Estimated by a model fitted to DFT

ML-HSE06 run on SiC in F-43m, interstitially diffusing N with charge -1, 3C finished: migration barrier = 2.47 eV
ML-HSE06 run on monoclinic HfO2 in P21/c, interstitial Fe next to interstitial vanadium (V, which isn't a vacancy) finished: pairing energy (neutral defects, energy released on pairing) = 0.57 eV